# Values estimated by a neural network for possibly hypothetical materials

| Formula | Method | Unrelaxed work of adhesion [J/m2] |
|---|---|---|
| PdBi2/PtSe2 monolayer contact | ML-r2SCAN+rVV10 | 0.43 |